{"compound": "Pb3SnO6", "space_group": "R3", "system": "Se_O center", "method": "ML-r2SCAN+rVV10 with HSE06 band edges", "remark": "further charges may be stable", "(0/-) level's depth below the conduction band minimum [eV]": 0.26}